AlZnInS4 [Fddd], interstitial H, in the growth that favours it most by ML-r²SCAN with HSE06 band edges (remark: further charges may be stable) => formation energy at the VBM for charge state +1 -0.32 eV
Sc2Al4O9 [Pbam], Si_Al center, under the most favorable growth conditions for the defect by ML-r²SCAN with HSE06 band edges (remark: further charges may be stable) => formation energy at the VBM for charge state +1 -3.81 eV
Na2AlBS4 [I-4], V_Al center, under the most favorable growth conditions for the defect by ML-r²SCAN with HSE06 band edges (remark: further charges may be stable) => formation energy at the VBM for charge state +1 0.96 eV
InAsSe3 [C2/m], F_Se center, under the most favorable growth conditions for the defect by ML-r²SCAN+rVV10 with HSE06 band edges (remark: further charges may be stable) => formation energy at the VBM for charge state +1 -0.14 eV
Mg2SnSiAs4 [I-4], Al_Si center, under the most favorable growth conditions for the defect by ML-r²SCAN+rVV10 with HSE06 band edges (remark: further charges may be stable) => formation energy at the VBM for charge state +1 1.36 eV
MgZnSe2 [Cm], Al_Mg center, under the most favorable growth conditions for the defect by ML-r²SCAN+rVV10 with HSE06 band edges (remark: further charges may be stable) => formation energy at the VBM for charge state +1 -1.88 eV
Cu2MgSiTe3S [Cm], H_i center, under the most favorable growth conditions for the defect by ML-r²SCAN+rVV10 with HSE06 band edges (remark: further charges may be stable) => formation energy at the VBM for charge state +1 1.25 eV
CuIn3As2Se2 [P-4m2], O on Se's site, in the growth that favours it most by ML-r²SCAN with HSE06 band edges (remark: further charges may be stable) => formation energy at the VBM for charge state +1 1.76 eV
Pb3GeO5 [P2_1], H_i center, under the most favorable growth conditions for the defect by ML-r²SCAN with HSE06 band edges (remark: further charges may be stable) => formation energy at the VBM for charge state +1 -1.25 eV
SrGe2O5 [P-1], Ga_Ge center, under the most favorable growth conditions for the defect by ML-r²SCAN with HSE06 band edges (remark: further charges may be stable) => formation energy at the VBM for charge state +1 1.08 eV
SmErTl2O4 [Pnma], O_Sm center, under the most favorable growth conditions for the defect by ML-r²SCAN+rVV10 with HSE06 band edges (remark: further charges may be stable) => formation energy at the VBM for charge state +1 3.90 eV
CaSn(BO3)2 [R-3], Zn_Sn center, under the most favorable growth conditions for the defect by ML-r²SCAN with HSE06 band edges (remark: further charges may be stable) => formation energy at the VBM for charge state +1 3.05 eV
BaLa2Te4 [Pnma], interstitial H, in the growth that favours it most by ML-r²SCAN+rVV10 with HSE06 band edges (remark: further charges may be stable) => formation energy at the VBM for charge state +1 0.78 eV
tin(IV) sulfide [I-42d], V_S center, under the most favorable growth conditions for the defect by ML-r²SCAN with HSE06 band edges (remark: further charges may be stable) => formation energy at the VBM for charge state +1 0.35 eV
HgMg2Te2Se [Cmc2_1], V_Hg center, under the most favorable growth conditions for the defect by ML-r²SCAN+rVV10 with HSE06 band edges (remark: further charges may be stable) => formation energy at the VBM for charge state +1 1.89 eV
WMoS4 [P-6m2], H_i center, under the most favorable growth conditions for the defect by ML-r²SCAN+rVV10 with HSE06 band edges (remark: further charges may be stable) => formation energy at the VBM for charge state +1 1.38 eV